Estimates, from a fitted model

Columns: ML-estimated optical dielectric constant; ML-estimated average atomic volume [Å³]; ML-estimated band gap [eV]; ML-estimated highest phonon frequency [cm-1]
Cs7Hg2Cl11 = 2.67 35.8 4.24 250
DyAgS2 = 6.4 22.5 2.45 288
Sr6Ca3B2P8 = 7.2 25.3 1.57 832
Ca(PF6)2 (calcium hexafluorophosphate) = 1.76 13.98 11.21 927
LiBrO3 = 3.01 13.27 5.66 823
GdCoO3 = 6.4 10.54 1.27 669
Mn0.57Cd0.43Te = 7.5 31.4 1.84 184
Ho2Zr0.15Ti1.85O7 = 4.97 11.78 3.63 792
AgCl0.6I0.4 = 4.31 25.8 2.52 162
Nb2Bi4O11 = 6.1 14.18 2.77 871
BrCl3 (bromine trichloride) = 3.91 28.9 2.70 463
As2GeS6 (#146) = 6.2 24.7 2.35 446
CsNb2Se6 = 7.5 28.6 0.89 306
Mg3Tl4Te3S2 = 8.2 29.1 1.44 322
K2SmSF3 = 2.80 20.5 4.81 412
Sn2Sb2Te4Se = 37.3 30.9 0.51 169